# Neural-network predictions for real and hypothetical materials (not calculations)

When NaTl3Ce2S6 (C2/c) is calculated with ML-r2SCAN + SOC, the spin-splitting parameter α of the conduction band is 0.000 eV Å.